Estimates, from a fitted model

Columns: ML-estimated bulk modulus [GPa]; ML-estimated Young's modulus [GPa]; ML-estimated shear modulus [gigapascals]; ML-estimated Debye θ [K]; ML-estimated hardness [GPa]
BBrO 12, 20.4, 8.5, 199, 2.8
RuAg2 150, 145, 52, 283, 1.6
Ge4Ag10O13 (P-1) 78, 42.4, 15.5, 213, 2.7
Y3Se4 74, 84, 32.4, 261, 2.9
Li17Ge4 28, 48.2, 20.8, 415, 2.2
Nb5As7O30 50, 106, 42.3, 414, 6.3
Pt0.18Fe0.82 170, 191, 71, 353, 3.4
MnLaP 74, 110, 43.8, 304, 5.7
Co3P 200, 205, 74, 426, 7.6
Fe2CuSe4 67, 62, 23.1, 234, 2.4
Co3N 210, 207, 78, 429, 7.2
Ca3Be3N4 100, 142, 57, 606, 9
KSrF3 44, 57, 22.8, 336, 0.79
Y2Ge4N6Sn (P21/c, No. 14) 110, 165, 67, 437, 10
Rh0.94Ni0.06 260, 345, 136, 471, 1.3
Sr2YVO6 110, 150, 57, 455, 7.1
Mo4La2Ga3Sn3 110, 143, 54, 272, 5.3
SnCuO3 90, 134, 51, 393, 6.5
Al2Cr 110, 161, 64, 521, 5.1
SnS1.96O0.04 30, 52, 21.0, 228, 2.4
NaMgP 42, 63, 26.4, 432, 3.2
TbNO4 90, 87, 33.6, 374, 2.3
Cd2TiO4 140, 124, 45.6, 373, 5.9
ScPt2 200, 227, 85, 294, 6.4